ML estimates for possibly hypothetical materials (not first-principles results).

[ML-r2SCAN+rVV10] Pt(111) coating on Sn-terminated 211 MAX-type Zr2SnC(0001) (remark: this method failed a lab check): separation work = 3.75 J/m2
[ML-r2SCAN+rVV10] Cd(0001) coating on O-terminated delafossite-type PdCoO2(0001) (remark: this method failed a lab check): separation work = 2.20 J/m2
[ML-r2SCAN+rVV10] Re(0001) coating on FeB-type HfSi(111) (remark: this method failed a lab check): separation work = 4.22 J/m2
[ML-r2SCAN+rVV10] Sn(100) coating on La-terminated X1 oxyorthosilicate-type La2SiO5(010) (remark: this method failed a lab check): separation work = 0.60 J/m2